{"compound": "Zr₃Mn₂Pd", "space_group": "P4/mmm, No. 123", "method": "ML-r²SCAN", "interband ε2 (0.5 eV)": 64}